ML-HSE06 predicts that Mg4SiS6 (No. 115) has a predicted band-gap energy (incl. SOC) of 3.85 eV.

ML-r2SCAN gives sodium cadmium aluminum chloride (Na2CdAlCl7) (No. 74) a C66 of 13.6 GPa.

ML-r2SCAN predicts that Sn2Ca2AsP3 (No. 5) has a C44 of 24.1 GPa.

ML-r2SCAN predicts that barium strontium ruthenium germanide (BaSrRu2Ge2) (No. 99) has a Re εr at 633 nm wavelength of 4.4.

ML-r2SCAN gives the (100) Ni3Sc5Hf4Sb3As6 surface (No. 129) a direction-averaged surface stress (tensile positive) of 1.34 N/m.

ML-r²SCAN+rVV10 gives hexagonal La (0001) on top of MAX-phase Ti2GaN (0001) a work function of La minus that of Ti2GaN of -1.51 eV.

ML-r²SCAN shifted to the HSE06 gap gives BaGdMgNbO6 (F-43m) a limiting efficiency of a 0.5-micrometre-thick solar cell based on the direct absorption spectrum of 0.0 %.

ML-r2SCAN predicts that RaSi2Se5 (No. 122) has a volumetric mass density of 4.61 g/cm^3.

ML-r²SCAN+rVV10 gives rubidium strontium lead fluoride (Rb2SrPbF6) (No. 225) a predicted smallest direct gap of 5.37 eV.

ML-r²SCAN+rVV10 gives F4H8Cl2CoO2 (No. 160) a vibrational free energy at 1000 K of -73 meV/atom.

ML-r2SCAN gives Al2Pd9Rh (P4/mmm) a Fermi velocity vF (rms) of 2.85 ×10⁵ m/s.

ML-r2SCAN gives calcium lanthanum sulfide (Ca4LaS5) (No. 139) a vibrational free energy at 1000 K of -349 meV/atom.

ML-r²SCAN+rVV10 predicts that gallium hydride (Ga3H) (No. 166) has a Young's modulus of 63 GPa.

ML-r2SCAN gives In2Ir2RhMgY3 (No. 38) an imaginary dielectric function ε2 (interband only) at 0.5 eV of 83.

ML-r²SCAN shifted to the HSE06 gap predicts that Sc3InBi4O12 (R3m) has an Abbe number (νd) of 21.9.

ML-r²SCAN shifted to the HSE06 gap gives SnNiTi3Cs2SeS4 (No. 4) a zero-frequency electronic refractive index of 3.16.